Co70Pb12Zr10Cu8 glass / ML-r2SCAN meta-GGA (remark: a learned potential made the glass) / formation energy per atom (E_form): 0.1 eV per atom
rhombohedral LiTiZn2Fe21Ni6 in R-3m / ML-r2SCAN meta-GGA / estimated band gap E_g: 0.0 eV